A fitted model's guesses for real and hypothetical materials (not calculations).

La4Sn3VO12 (space group Cc) / ML-r2SCAN+U / hole mass 11.0 m_e
amorphous Al97Hf3 oxide / ML-DFT-r2SCAN (remark: a learned potential made the glass) / static dielectric constant 8.9
ordered Mg0.125Hg0.875Se (space group F-43m, #216), Hg-on-Se antisite / ML-DD-RSH-CAM (remark: further charges may be stable) / transition level above valence band (+1/0) 0.59 eV
I-42d CuInSe2(101) covered by Fm-3m ScN(100) / ML-r2SCAN+rVV10 with HSE06 band edges / valence offset (film less substrate) 0.22 eV
I41md NbAs(001) on P63/mmc Ru(0001) / ML-r2SCAN+rVV10 (remark: this method failed a lab check) / work of separation 5.15 J/m²
Ba3Si6O6Ge3N10 (space group P3, #143) / ML-PBE0 / estimated band gap 5.82 eV
Cu3YTe3 (space group Pnnm, #58), Cu self-interstitial / ML-r2SCAN with HSE06 band edges (remark: further charges may be stable) / transition level above valence band (+1/0) 0.96 eV
Pb(001)/orthorhombic perovskite-type CaTiO3(001) / ML-r2SCAN+rVV10 with HSE06 band edges / electron barrier 0.31 eV
Ra2HoB2O6Cl (space group P21/m, #11) / ML-DFT-r2SCAN / static dielectric constant 11.4
Ga3In2Zn6ScO12 (space group P-1, #2) / ML-DFT-r2SCAN / bulk modulus 112 GPa
melt-quenched amorphous (SnO2)0.667(Al2O3)0.155(GeO2)0.143(In2O3)0.036 / ML-r2SCAN+rVV10 (remark: a learned potential made the glass) / formation energy -2.07 eV/atom
melt-quenched amorphous Ti39Al23Te29S9 (at.%) / ML-r2SCAN+rVV10 (remark: a learned potential made the glass) / formation energy -0.56 eV/atom
Ni9SbAs2 (space group P4/mmm, #123) / ML-DFT-r2SCAN / estimated band gap 0.00 eV
C26H24N6O4 (space group P-1, #2), O self-interstitial / ML-DFT-HSE06 (remark: further charges may be stable) / transition level above valence band (+1/0) 0.45 eV
In3Au2Ca2 (space group C2/m, #12) / ML-DFT-r2SCAN / estimated band gap 0.00 eV
BaI2·2H2O (space group C2/c, #15) / ML-DFT-r2SCAN / hole mass 1.42 m_e
BaSHI (space group C2/m, #12) / ML-DFT-HSE06 / estimated band gap 4.64 eV
Ti (space group P63/mmc), dilute Al solute / ML-DFT-r2SCAN / heat of solution from its element -1.01 eV
melt-quenched amorphous Ge59Sb14Se27 (at.%) / ML-r2SCAN+D3 (remark: a learned potential made the glass) / estimated gap without tail states 1.18 eV
NiSeO3 (space group Pnma, #62), substitutional C on the O site / ML-r2SCAN with HSE06 band edges (remark: further charges may be stable) / transition level above valence band (0/-1) 2.73 eV
a-Ga73As27 (at.%) / an ML model of a learned potential / density 4.80 g/cm³
CoLa2SrO6 (space group P21/c, #14) / ML-r2SCAN+U / shear modulus 51 GPa
melt-quenched amorphous (TiO2)0.78(Y2O3)0.13(SiO2)0.09 / ML-DFT-r2SCAN (remark: a learned potential made the glass) / static dielectric constant 24.1
SiO2/HfO2 (amorphous, oxide dipole layer with Ac/W = 75/25) / ML-DFT-r2SCAN (remark: a learned potential made the glass; this method failed a lab check; the HfO2 is largely crystalline) / threshold shift -0.513 V
P63/mmc Ti3SiC2(0001) on top of Fm-3m K2O(111) / ML-r2SCAN+rVV10 with HSE06 band edges (remark: this method failed a lab check) / electron barrier 2.48 eV
PdZnO3(11-20) slab (space group R3c, #161) / ML-DFT-r2SCAN / ionization energy 6.65 eV
VTi3 (space group P4/mmm), (212) surface / ML-DFT-r2SCAN / work function 3.74 eV
ErPTe(100) slab (space group Pnma, #62), from the bulk band edges / ML-DFT-HSE06 (remark: 4f levels left out) / ionization energy 3.77 eV
BiOBr monolayer in contact with Ti(0001) / ML-r2SCAN+rVV10 / unrelaxed work of separation 2.52 J/m²
Al2MgSiP4(011) slab (space group Pc, #7) / ML-DFT-r2SCAN / ionization energy 5.59 eV
Ni(001)/spinel-type ZnGa2O4(001) / ML-r2SCAN+rVV10 with HSE06 band edges / electron barrier 1.12 eV
MgTi3 (space group P63/mmc, #194), magnesium–titanium anti-site defect pair, charge: 0 / ML-DFT-r2SCAN / energy to exchange two nearby atoms 0.52 eV